Calculated results with some random noise added

When the nearest-neighbour configuration of substitutional In on the Hf site and Sr at a site normally held by Hf in baddeleyite-type HfO2 is calculated with approximate HSE06 (remark: the host may rearrange around In_Hf–Sr_Hf(+2); the host may rearrange around In_Hf–Sr_Hf(0)), the thermodynamic charge transition level (+2/0) from the valence band is 0.11 eV.
When interstitially diffusing Zn, q = +2 in wurtzite GaN is calculated with approximate HSE06, the migration barrier (within the (0 0 1) plane) is 0.88 eV.
We ran approximate HSE06 on substitutional P on the Si site with the F_i defect as its nearest neighbour in α-quartz SiO2 (P3221) (remark: P_Si–F_i(0) is lower with its parts further apart; F_i can rearrange into a lower defect) and found that its complex binding energy, P_Si(+1) + F_i(-1) → P_Si–F_i(0) is 1.09 eV.
We ran approximate r2SCAN on interstitial As atoms in charge state -1 in Al2O3 (C2/m) (θ-phase) and found that its migration barrier (along [0 1 0]) is 0.22 eV.